In place of calculations or measurements, all entries below give a machine-learned model's estimate of what the named method would yield. Some random noise has been added.

Going by ML-estimated r2SCAN+rVV10, the relaxed separation work for TiN(001) deposited over 7.4 N atoms per square nanometre on RuSi(110) (caesium chloride structure) (remark: this method has passed no lab check, and failed one on pairs that react) should be 2.02 J/m2.
The ML-estimated r2SCAN+rVV10 result for the relaxed adhesion energy (work per area to split the interface, minimized over which surface keeps the impurity) of the Ir(111)/CeO2(111) (fluorite structure) interface with B at 0.62 monolayer coverage (remark: this method failed a lab check: a work of adhesion's change between two substrates) is 3.4 J/m².
Entry for the Ni(001)/lithium niobate-type LiTaO3(11-20) interface with an amount of H equivalent to 0.14 ML (remark: not checked against measurements): ML-estimated r2SCAN interfacial work of separation = 1.22 J/m2.
ML-estimated r2SCAN relaxed work of separation (cost per unit area of detaching the film, with the impurity on the more favourable face) for Au(111) on B-type pentoxide-type Nb2O5(111) with S at 11.9 atoms per nm² trapped beneath the film (remark: not checked against measurements): about 0.09 J/m2.
In this work, the film-substrate work of separation (including relaxation, with the impurity remaining on the surface where it is more stable) for a film of K(110) on LaB6(111) (calcium hexaboride structure) with Al at a coverage of 2.25 ML at the interface (remark: this method has passed no lab check, and failed one on pairs that react) at the ML-estimated r2SCAN+rVV10 level is 0.9 J/m².
The value we adopt for the ML-estimated r2SCAN+rVV10 relaxed film-substrate work of separation of a film of Cr(110) on rock salt-type NbN(110) with 5.2 atoms/nm² of S at the interface (remark: this method has passed no lab check, and failed one on pairs that react) is about 1.7 J/m2.
In ML-estimated r2SCAN, the relaxed separation work (lower of the values for leaving the impurity on the film or on the substrate) associated with AgMg(110) in contact with W2B(101) (CuAl2 structure) across an interface containing C at 1/4 monolayer coverage (remark: not checked against measurements) is 2.28 J/m2.
Our ML-estimated r2SCAN estimate of the relaxed adhesion energy (work per area to split the interface, minimized over which surface keeps the impurity) for V(110) on rutile-type TiO2(100) with S impurities at 6.2e14 cm⁻² between them (remark: not checked against measurements) is 0.5 J/m².
This section concerns the interface between Li(110) and Nb-ended aluminium diboride-type NbB2(0001) containing 13.2 atoms/nm² of S (remark: this method has passed no lab check, and failed one on pairs that react), whose interfacial work of separation in ML-estimated r2SCAN+rVV10 is 2.43 J/m2.
If you need the relaxed film-substrate work of separation for the interface between Ca(111) and C-ended WC(0001) (tungsten carbide structure) containing Cl at a coverage of 0.86 ML (remark: not checked against measurements), ML-estimated r2SCAN gives 4.5 J/m².
